Estimates, from a fitted model

The reference value for the ML-estimated lattice parameter c of K3LaGe2 (space group P6/mmm) is 10.07 angstroms.